Estimates, from a fitted model

For each compound: ML-estimated direct gap [electronvolts]; ML-estimated fundamental band gap [electronvolts]; ML-estimated volume per atom [Å³]
Cs1.95Rb0.05AgBiI2Br4 is 2.40 2.18 38
GeS0.83Se0.17 is 1.51 1.46 21
Pt0.3Sn0.7O2 is 2.65 2.44 11.6
Cu0.5Zn0.5O is 2.31 1.86 10.8
Co5Cu6As2O16 is 2.08 2.08 11.2
CuLaW2S8 is 1.77 1.56 22
Cs2AgBiBr5.33I0.67 is 2.51 2.23 37
Mg3Al2(GeO4)3 is 6.27 5.89 9.9
Si0.98Pd0.02 is 1.58 1.04 20
ordered K1.5Li1.5TaO4 is 5.70 5.22 14.4
Fe(SiAs)3 is 0.95 0.82 17.3
Ba2NdTaO6 is 4.93 4.36 15.8
IrGe3P3 is 1.61 1.30 17.4
YSrTlSe3 is 2.44 2.06 29
Nd0.75Bi1.25S3 is 1.53 1.07 24
Al4GeC4 is 2.87 2.25 11.7
SbSCl is 2.41 2.27 25
Sr3ScCrS6 is 2.13 1.59 22
Cd3Se0.1Te1.9Cl2 is 2.99 2.53 29
Ag3TaO4 is 2.17 2.02 14.2
Sr3Li2Sn2Se8 (I-43d, no. 220) is 2.26 2.05 27
Sr2Ho2TaIrO9 is 2.91 2.40 13.3
V0.5Hf0.5N0.43O1.57 is 2.53 1.95 12.0
Ag2Se3 is 1.01 1.07 23
NaScFeAgSe4 is 1.05 0.92 23
Al2NiS4 is 1.82 1.55 18.4
Mn5VO6 is 2.56 2.84 11.0
CdSi4P4 (P1, no. 1) is 1.79 1.66 20
V7Se10 is 0.62 0.65 18.4
BaBiCuSe3 is 1.36 1.03 27
AsBaNaS4 is 2.99 2.89 26
BaHfN1.34As0.66 is 1.20 1.11 21